Neural-network predictions for possibly hypothetical materials (not first-principles results):

GeSe [No. 62], (010) surface, from the bulk band edges by ML-HSE → valence band maximum below the vacuum level 5.14 eV